compound, space group, method, density of states at the Fermi level with spin-orbit coupling [per eV per atom]
SbSe3, P21/m, ML-r2SCAN+rVV10, 0.226
Ga2OsP2, Ibam, ML-r2SCAN+rVV10, 0.197
Ca3WInAs5, Pm, ML-DFT-r2SCAN, 0.152
ZnNiAu2O6, C2/c, ML-r2SCAN+U, 0.394
CaMgZrPt2, I-4m2, ML-DFT-r2SCAN, 0.642
Sc3Pt12In, P4/mmm, ML-DFT-r2SCAN, 0.71
Zr6CrGa5Cu9Sb2, P1, ML-DFT-r2SCAN, 0.285
Y3P2Si4, Pnma, ML-DFT-r2SCAN, 0.279
ordered Hf0.5Zr0.5Zn0.5Cd0.5Pb, P1, ML-DFT-r2SCAN, 0.416
NaZr2O2, R-3m, ML-DFT-r2SCAN, 0.323
ScHf2Sn3, C2/m, ML-DFT-r2SCAN, 0.415
Ca2IrC2, P-3m1, ML-DFT-r2SCAN, 0.429